Within ML-r2SCAN, a single As ↔ Au site swap in tetragonal CaAuAs (I4₁md) (charge: 0) is found to have an antisite pair formation energy (nearby sites) of 1.1 eV. monoclinic Ca₂Ge₃O₈ (C2/m) was studied in ML-r2SCAN0, where its ε(0) equals 10. Within ML-r2SCAN on a learned potential's paths, Ni migration by the vacancy mechanism in Ti4Cr5Ni9Ir2 (P2/m) (path: the easiest) is found to have an activation barrier for hopping of 1.3 eV. Within an ML model of the study of a defect (r2SCAN, against HSE06's band edges), H at an interstitial site in rhombohedral NiSi₆₄ (R3̄m) (remark: further charges may be stable) is found to have a defect formation energy for a midgap Fermi level, minimized over the allowed atomic chemical potentials of 1.7 eV. Within ML-r2SCAN with HSE06 band edges, Nb on Te's site in HgCdTe2 (Pbam) (in the growth that favours it most) (remark: further charges may be stable) is found to have an energy of defect formation with the Fermi level at the gap centre of 3.7 eV. Within ML-r2SCAN, a single Li ↔ Co site swap in tetragonal Li₂CoF₆ (P4₂/mnm) (charge: 0) is found to have an antisite pair formation energy (nearby sites) of 3.4 eV. monoclinic La₂NiRhO₆ (P2₁/c) was studied in ML-r2SCAN, where its effective mass of holes equals 3 m₀. HfO₂ covered by Au₃Cr, with 2 interfacial O atoms per nm² was studied in ML-r2SCAN (remark: a learned potential made the glass), where its unrelaxed work of separation equals 2.3 J/m^2. Hf₅Sn₃ in contact with AlSb(001) was studied in ML-r2SCAN, where its interfacial energy equals 0.6 J/m^2. The (100) face of orthorhombic BaAu₂GeTe₄ (I222) was studied in ML-r2SCAN, where its vacuum work function equals 4.8 eV. Within ML-r2SCAN+rVV10 with HSE06 band edges, BaAg₅(0001) [P6/mmm]/NaCl(100) [Fm3̄m] (remark: this method failed a lab check) is found to have an n-SBH of 2.2 eV. monoclinic Sr₂PPtRh (Pm) was studied in ML-r2SCAN, where its ωp equals 2.9 eV. Within ML-r2SCAN+rVV10, a RbF(100) [Fm3̄m]/Si₂N₂O(010) [Cmc2₁] stack (remark: this method failed a lab check) is found to have an ideal work of separation of 1.3 J/m^2. monoclinic InLuI₆ (C2) (T = 300 K) was studied in ML-r2SCAN+U+rVV10, where its isotopically pure lattice thermal conductivity equals 0.6 W/(m·K). Within ML-r2SCAN, rhombohedral Sc₃Ni₄ (R3̄) is found to have a predicted band-gap energy of 0.0 eV. Within ML-r2SCAN, Sc4Pt2Cu3 (P-3m1) is found to have a G of 31 GPa. Within ML-r2SCAN, the (101̄1) face of hexagonal LiMg₂RuH₇ (P6₃/mmc) (from the bulk band edges) is found to have an ionization potential of 5.6 eV. I4/mmm MoSi2(110) on C2/c LuNbO4(110) was studied in ML-r2SCAN+rVV10 with HSE06 band edges (remark: this method failed a lab check), where its n-SBH equals 1.6 eV. HfO₂ covered by Ru₃V was studied in ML-r2SCAN (remark: a learned potential made the glass), where its unrelaxed work of separation equals 2.4 J/m^2. Within ML-r2SCAN+rVV10 with HSE06 band edges, the ZrTe₂–ML BiOBr interface (remark: this method failed a lab check) is found to have an n-SBH of 0.1 eV. Within ML-r2SCAN, SrTi on amorphous Al2O3 (remark: a learned potential made the glass) is found to have an unrelaxed work of separation of 2.7 J/m^2. Au3CoAg2 (C2/m) was studied in ML-r2SCAN, where its predicted band-gap energy equals 0.0 eV. Within ML-r2SCAN+D3, a-As₀.₄₇Po₀.₄₄Si₀.₀₉ (remark: a learned potential made the glass) is found to have a predicted bandgap without tail states of 1.1 eV. Within ML-HSE06, triclinic MgIn₁₀Ge₂Se₁₁S₉ (P1̄) is found to have a predicted band-gap energy of 1.7 eV. β-Al0.5Ga1.5O3/β-Al0.5In0.25Ga1.25O3 on β-Al0.5Ga1.5O3(010) was studied in an ML model of a dielectric-dependent hybrid+SOC (remark: this method failed a lab check), where its band offset CBM(β-Al₀.₅In₀.₂₅Ga₁.₂₅O₃) − CBM(β-Al₀.₅Ga₁.₅O₃) equals -0.3 eV. Within ML-r2SCAN+rVV10, a Ni₃P(110) [I4̄]/ScGe(001) [Cmcm] stack (remark: this method failed a lab check) is found to have an ideal work of separation of 2.5 J/m^2. TiN(001) on top of rhombohedral MoB2-type MoB₂(101̄4) was studied in ML-r2SCAN+rVV10 (remark: this method failed a lab check), where its ideal work of separation equals 2.1 J/m^2. Within an ML model of the study of adsorption in HSE06+D4 (starting from r2SCAN+rVV10's structures), the (111) face of cubic Al₂Ir₂O₇ (Fd3̄m) is found to have an E_ads(O) from HSE06+D4 of 1.2 eV. Within ML-r2SCAN+U and HSE06, monoclinic RaFeCr₂O₈ (C2/m) is found to have an optical dielectric constant of 4.4. BeCu in contact with ZnTe(001) was studied in ML-r2SCAN, where its interfacial energy equals 1.3 J/m^2. Within ML-r2SCAN, ZrO₂ covered by crystalline Lu₃Ta, with 2 interfacial O atoms per nm² (remark: a learned potential made the glass; this method failed a lab check) is found to have a metal gate effective work function of 3.5 eV. Within ML-r2SCAN+rVV10, a-In₀.₆₆Zn₀.₁₂Sn₀.₁₂Si₀.₁O₁.₅₅ (remark: a learned potential made the glass) is found to have an E-modulus of 105 GPa.